Estimates, from a fitted model

# ML-estimated band-gap energy [eV]; ML-estimated highest zone-centre phonon frequency [cm-1]; ML-estimated optical dielectric constant; ML-estimated volume modulus [GPa]
CoSb2Se4 (C2/m, monoclinic), 0.57 250 14.0 32.4
TlIr5S8, 0.85 430 13.0 137
Sc0.7La0.3N (Fm-3m), 1.31 590 9.3 172
RbCl0.8Br0.2, 7.70 130 2.23 16.2
SrKYSe3, 3.18 200 4.86 37.7
Ba0.9Ge0.1Te, 2.32 140 6.2 32.7
Ga1.9In0.1SiPbSe6, 2.17 480 7.6 34.3
silver bismuth fluoride (Ag2BiF5), 3.50 430 3.08 47.0